amorphous Y₂O₃-ZrO₂-Ta₂O₅ (molar ratio 38.5:51.9:9.6)
functional: ML-r2SCAN+rVV10
remark: a learned potential made the glass
ΔE_f: -3.70 eV/atom

amorphous Ge40Sb6Te45S9
functional: ML-r2SCAN+rVV10
remark: a learned potential made the glass
ΔE_f: 0.02 eV/atom

amorphous Ge₆₃Te₂₇In₁₀
functional: ML-r2SCAN+rVV10
remark: a learned potential made the glass
ΔE_f: 0.07 eV/atom

amorphous B₂O₃-Ta₂O₅ (molar ratio 72:28)
functional: ML-r2SCAN+rVV10
remark: a learned potential made the glass
ΔE_f: -2.66 eV/atom

amorphous Ni₇₃Si₁₄B₁₃
functional: ML-DFT (r2SCAN)
remark: a learned potential made the glass
ΔE_f: -0.23 eV/atom

amorphous Te₄₈S₃₂Ni₁₆Sb₄
functional: ML-r2SCAN+rVV10
remark: a learned potential made the glass
ΔE_f: -0.04 eV/atom

amorphous Y51Zr32La17 oxide
functional: ML-r2SCAN+rVV10
remark: a learned potential made the glass
ΔE_f: -3.77 eV/atom

amorphous In50Si26Ge12Sn12 oxide
functional: ML-r2SCAN+rVV10
remark: a learned potential made the glass
ΔE_f: -2.09 eV/atom